{"compound": "orthorhombic SnSi3O8", "space_group": "Immm", "method": "ML-r2SCAN", "mh* [m₀]": 1.39}
{"compound": "monoclinic Na5Li6La4Cu6Ir6", "space_group": "Pm", "method": "ML-r2SCAN+rVV10", "estimated bandgap energy [eV]": 0.00}